Machine-learning estimates for materials that may not exist (not first-principles results).

ML-r2SCAN meta-GGA run on CeMgCl₆ (cerium magnesium chloride) (C2/m, #12) finished: r2SCAN band gap without spin-orbit coupling = 1.52 eV
ML-r2SCAN meta-GGA run on CsAgMgSe₂ (cesium silver magnesium selenide) (Cmme, #67) finished: r2SCAN band gap without spin-orbit coupling = 2.55 eV
ML-r2SCAN meta-GGA run on ZnSO₄ (I4̄, #82) finished: r2SCAN band gap without spin-orbit coupling = 5.40 eV
ML-r2SCAN meta-GGA run on C₁₄H₆Bi₄O₇ (P2₁, #4) finished: r2SCAN band gap without spin-orbit coupling = 2.40 eV
ML-r2SCAN meta-GGA run on Sr₅Si₂N₆ (C2/m, #12) finished: r2SCAN band gap without spin-orbit coupling = 2.06 eV
ML-r2SCAN meta-GGA run on Cu₂CdGeSe₄ (Pc, #7) finished: r2SCAN band gap without spin-orbit coupling = 0.26 eV
ML-r2SCAN meta-GGA run on MgP2 (P-3m1) finished: r2SCAN band gap without spin-orbit coupling = 0.77 eV
ML-r2SCAN meta-GGA run on Cs₈Rb₇TaTi₇S₁₀O₁₄ (Cc, #9) finished: r2SCAN band gap without spin-orbit coupling = 2.99 eV
ML-r2SCAN meta-GGA run on Zn3PCl3 (Pm) finished: r2SCAN band gap without spin-orbit coupling = 2.38 eV
ML-r2SCAN meta-GGA run on YBiTe₂F₂ (C2, #5) finished: r2SCAN band gap without spin-orbit coupling = 1.09 eV
ML-r2SCAN meta-GGA run on C₁₂H₉Cl₂N₅OZn₂ (C2/c, #15) finished: r2SCAN band gap without spin-orbit coupling = 3.22 eV
ML-r2SCAN meta-GGA run on ordered Ba₀.₂₅Sr₀.₅Ca₀.₂₅O (P4̄, #81) finished: r2SCAN band gap without spin-orbit coupling = 3.22 eV